# Estimates from a network trained on simulations for possibly hypothetical materials (not first-principles results)

With an ML model of the study of a defect (r2SCAN, against HSE06's band edges), we obtain for Nb on Cu's site in Cu2HgGeTeS3 [Cm] (remark: further charges may be stable) an E_form (mid-gap Fermi level, growth conditions favoring the defect) of 2.7 eV.
Calculations on a Li-for-Zn substitution (Li_Zn) in rhombohedral ordered Mg₀.₅Zn₀.₅Se₀.₅S₀.₅ [R3m] (at the allowed chemical potentials that minimize its formation energy) with ML-r2SCAN with HSE06 band edges (remark: further charges may be stable) yield a formation energy with the Fermi level at midgap of 0.0 eV.
Calculations on a Ti-for-Nb substitution (Ti_Nb) in triclinic bismuth niobate (BiNbO₄) [P1̄] (at the allowed chemical potentials that minimize its formation energy) with ML-r2SCAN with HSE06 band edges (remark: further charges may be stable) yield a formation energy with the Fermi level at midgap of -0.5 eV.
Calculations on a Li-for-Ca substitution (Li_Ca) in dolomite-type CaSnB₂O₆ (at the allowed chemical potentials that minimize its formation energy) with ML-r2SCAN with HSE06 band edges (remark: further charges may be stable) yield a formation energy with the Fermi level at midgap of 0.7 eV.
With an ML model of the study of a defect (r2SCAN, against HSE06's band edges), we obtain for an interstitial H atom (Hᵢ) in rhombohedral TaAg₃Te₃Se [R3m] (remark: further charges may be stable) an E_form (mid-gap Fermi level, growth conditions favoring the defect) of 1.8 eV.
With ML-r2SCAN+rVV10 with HSE06 band edges, we obtain for a Ni-for-Ga substitution (Ni_Ga) in cubic ordered GaAs₀.₈₇₅P₀.₁₂₅ [F4̄3m] (at the allowed chemical potentials that minimize its formation energy) (remark: further charges may be stable) a formation energy with the Fermi level at midgap of 1.1 eV.
With an ML model of the study of a defect (r2SCAN, against HSE06's band edges), we obtain for an interstitial W atom (Wᵢ) in orthorhombic GaZn₂CuTe₄ [P222₁] (remark: further charges may be stable) an E_form (mid-gap Fermi level, growth conditions favoring the defect) of 4.3 eV.
With ML-r2SCAN with HSE06 band edges, we obtain for interstitial P in Mg2VP3 [Cmc21] (in the growth that favours it most) (remark: further charges may be stable) a formation energy with the Fermi level at midgap of 1.7 eV.
With an ML model of the study of a defect (r2SCAN, against HSE06's band edges), we obtain for an interstitial Se atom (Seᵢ) in orthorhombic PtP₂O₆ [Pmna] (remark: further charges may be stable) an E_form (mid-gap Fermi level, growth conditions favoring the defect) of 3.6 eV.
Calculations on a Ga-site vacancy (V_Ga) in orthorhombic gallium(III) selenide (Ga₂Se₃) [Imm2] (at the allowed chemical potentials that minimize its formation energy) with ML-r2SCAN with HSE06 band edges (remark: further charges may be stable) yield a formation energy with the Fermi level at midgap of 0.9 eV.
With ML-r2SCAN with HSE06 band edges, we obtain for an interstitial H atom (Hᵢ) in monoclinic ZnCa₅O₆ [C2/m] (at the allowed chemical potentials that minimize its formation energy) (remark: further charges may be stable) a formation energy with the Fermi level at midgap of 0.8 eV.
Calculations on Zn on Ag's site in AgZn2AlTe4 [I-42m] (in the growth that favours it most) with ML-r2SCAN+rVV10 with HSE06 band edges (remark: further charges may be stable) yield a formation energy with the Fermi level at midgap of 0.5 eV.
Calculations on Nd on Sr's site in Sr3Ga2As4 [C2/c] (in the growth that favours it most) with ML-r2SCAN+rVV10 with HSE06 band edges (remark: further charges may be stable) yield a formation energy with the Fermi level at midgap of 0.8 eV.
Calculations on substitutional Al (Al_Si) in cubic silicon (Si) [Fd3̄m] with an ML model of the study of a defect (r2SCAN, against HSE06's band edges) (remark: further charges may be stable) yield an E_form (mid-gap Fermi level, growth conditions favoring the defect) of 0.8 eV.
Calculations on C on As's site in Be2SnGeAs4 [I-4] (in the growth that favours it most) with ML-r2SCAN with HSE06 band edges (remark: further charges may be stable) yield a formation energy with the Fermi level at midgap of 2.1 eV.
With ML-r2SCAN with HSE06 band edges, we obtain for a Si-for-As substitution (Si_As) in monoclinic BaAs₂O₆ [C2/c] (at the allowed chemical potentials that minimize its formation energy) (remark: further charges may be stable) a formation energy with the Fermi level at midgap of 1.0 eV.